| Formula | Method | Remark | Young's modulus [GPa] |
|---|---|---|---|
| a-AlBO<sub>x</sub> (Al:B = 73:27) | ML-r²SCAN+rVV10 | a learned potential made the glass | 131 |